crystal & symmetry & method & remark & estimated energy band gap [eV] \\
\hline
C$_{8}$H$_{12}$Cl$_{2}$N$_{2}$O$_{2}$ & P-1 & ML-HSE & - & 4.7 \\
Sb8S9 & R-3m & ML-HSE & - & 0.0 \\
LiCd$_{2}$InTe$_{4}$ & P-1 & ML-G0W0 with spin-orbit coupling & - & 2.1 \\
Li$_{3}$NbTe$_{4}$ & P1 & ML-HSE & - & 1.3 \\
Ru$_{2}$Sb$_{3}$As & Pm & ML-evGW0 & - & 0.5 \\
Na2BaCoF6 & P21/c & ML-HSE & - & 5.1 \\
RbCaPuBr$_{6}$ & P-31c & ML-HSE & - & 3.7 \\
InVSe2 & P-6m2 & ML-HSE & - & 0.0 \\
CdBeCl$_{4}$ & Pnma & ML-HSE & - & 5.4 \\
Cs$_{6}$Na$_{2}$LiAs$_{3}$ & P3$_{1}$ & ML-HSE & - & 1.0 \\
ScCrBiAsAu$_{2}$ & P2$_{1}$2$_{1}$2$_{1}$ & ML-HSE & - & 0.0 \\
Y$_{4}$Si$_{3}$BiB$_{3}$O$_{18}$ & P-1 & ML-HSE & - & 5.5 \\
C$_{9}$H$_{7}$NaO$_{7}$ & P-1 & ML-HSE & - & 4.3 \\
La$_{4}$YTe$_{5}$ & I4/m & ML-HSE & - & 0.0 \\
K2Rh3Te4 & P4/nmm & ML-HSE & - & 0.0 \\
BaYbSi$_{4}$N$_{7}$ & P6$_{3}$mc & ML-HSE & - & 3.3 \\
CdInSbS & Pmn21 & ML-G0W0 with spin-orbit coupling & - & 0.6 \\
Sr$_{4}$In$_{2}$Se$_{5}$ & R-3m & ML-HSE & - & 1.4 \\
CuHgF$_{7}$ & P-1 & ML-HSE & - & 1.8 \\
Mn2As2H2ICl & P3m1 & ML-HSEsol & - & 1.7 \\
RbCu$_{2}$Nb$_{3}$O$_{10}$ & P2$_{1}$ & ML-G0W0 with spin-orbit coupling & - & 2.7 \\
HoCr$_{2}$GaO$_{6}$ & P1 & ML-HSE & 4f levels left out & 4.4 \\
CaSeO4 & P-43m & ML-HSE & - & 5.7 \\
B$_{2}$MoO$_{6}$ & P4$_{2}$/mnm & ML-PBE0 & - & 3.2 \\